Machine-learning estimates, not calculations

At the estimated DFT-HSE06 level, tantalum hopping between interstitial positions in zinc-blende aluminum arsenide (q = +5) shows a migration barrier of 2.34 eV.
According to surrogate DFT-HSE06, the vacancy–lithium complex (V_Al–Li_i) in theta-aluminum oxide (remark: shallow levels aren't counted) has an Ec − ε(+/0) of 6.18 eV.